Output of a DFT surrogate for known or invented materials.

Q: What does ML-DD-r2SCANH give for BaCa2ZrZn2F14 in P-1?
A: The predicted VBM–CBM gap is 11.0 eV.

Task: estimate the ML model of a learned potential result for amorphous Sb13Si10S77.
Answer: density (d) 2.5 g cm⁻³

Q: What does ML-r2SCAN+rVV10 give for single-layer SnO in contact with Pd (100)?
A: The work per unit area to rigidly separate the interface is 2.5 J/m2.

Task: estimate the ML-r²SCAN result for Ba₂Pd₄Nd₃Sb in P-4m2.
Answer: plasma frequency 2.2 eV

Task: estimate the ML-r²SCAN result for the (112) facet of La₃Sn₃P₂PdPt₆ in P-4m2.
Answer: E_vac − E_F 3.9 eV

Task: estimate the ML-r²SCAN result for BaIn₄Si₉AgO₂₀ in P-1.
Answer: ΔH_f -2.6 eV/atom

Task: estimate the ML-HSE result for Ni3(P2O7)2 in P21/c.
Answer: predicted VBM–CBM gap 0.3 eV

Task: estimate the ML-HSE result for La3Gd3NCl15 in Cm.
Answer: predicted VBM–CBM gap 4.6 eV

Q: What does ML-r²SCAN give for Co3Pt on amorphous ZrO2 (remark: a learned potential made the glass; this method failed a lab check)?
A: The effective metal work function is 4.6 eV.

Task: estimate the ML-r²SCAN result for Y/In site exchange in In₂YN₃ in Cmc2₁ (charge: 0).
Answer: formation energy of a close antisite pair 0.5 eV

Task: estimate the ML-r²SCAN result for the (100) facet of TiAuGa in P6₃/mmc.
Answer: surface energy per unit area 1.5 J/m2

Task: estimate the ML-r²SCAN result for Sc3Co2Si3 in Amm2.
Answer: plasma frequency 2.3 eV

Q: What does ML-HSE give for amorphous Ta61Si34Ti5 oxynitride with 35% N (remark: a learned potential made the glass)?
A: The predicted band gap including tail states is 3.2 eV.

Q: What does ML-r²SCAN give for the (11-2) surface of YRhSi3 in C2/m?
A: The E_vac − E_F is 4.2 eV.

Q: What does ML-r²SCAN give for TaCoSe₂ in R-3m?
A: The plasma frequency is 1.3 eV.

Task: estimate the ML-PBEsol with spin–orbit coupling result for BiTa₃S₆ in P6₃/mcm.
Answer: intrinsic resistivity at 300 K 62 μΩ·cm